Machine-learning estimates, not calculations

ML-estimated r²SCAN+rVV10 predicts that orthorhombic titanium monosilicide (001) deposited on trigonal discandium carbide (0001) has a W_sep of 2.47 J m⁻². ML-estimated r²SCAN+rVV10 gives tetragonal PdHg(101) deposited on tetragonal Hf3Si2(110) a W_sep of 3.54 J m⁻². ML-estimated r²SCAN+rVV10 gives I4/mcm Nb5Si3(110) on Fm-3m Co(110) a W_sep of 4.34 J m⁻². ML-estimated r²SCAN+rVV10 gives tetragonal molybdenum dioxide (001) deposited on cubic zirconia(110) (remark: this method failed a lab check: work of separation) a W_sep of 1.61 J m⁻².